Surrogate-model predictions

crystal, method, remark, work of separation [J/m²]
Fm-3m Co2FeAl(110) on Fm-3m PbTe(110), ML-predicted r2SCAN+rVV10, this method failed a lab check: work of separation, 1.45
Ni3Si(110) (Pm-3m) grown on Co2Si(100) (Pnma), ML-predicted r2SCAN+rVV10, -, 5.44
Ti(0001) (P63/mmc) grown on Fe3C(010) (Pnma), ML-predicted r2SCAN+rVV10, -, 4.7
I41/amd ScPO4(110) on Fm-3m SrO(100), ML-predicted r2SCAN+rVV10, -, 0.46
P63/mmc Cr2AlC(0001) on I-4 Ni3P(101), ML-predicted r2SCAN+rVV10, -, 4.64
YSi2(10-11) (P6/mmm) grown on Ta(110) (Im-3m), ML-predicted r2SCAN+rVV10, -, 3.76
ZrW2(100) (Fd-3m) grown on ZnO(11-20) (P63mc), ML-predicted r2SCAN+rVV10, this method failed a lab check: work of separation, 3.13
P63/mmc Ti2AlN(0001) on I4/mmm Gd2BiO2(001), ML-predicted r2SCAN+rVV10, -, 3.3